Pt2Ga3 on CdS(10-10) | ML-r2SCAN | interfacial energy γ: 0.7 J m-2